Machine-learning estimates, not calculations

Calculations on a film of Ta(110) on YAlO<sub>3</sub>(001) (orthorhombic perovskite type) with ML-predicted r2SCAN+rVV10 (remark: this method failed a lab check: a work of adhesion's change between two substrates) yield a work of separation of 2.12 J/m².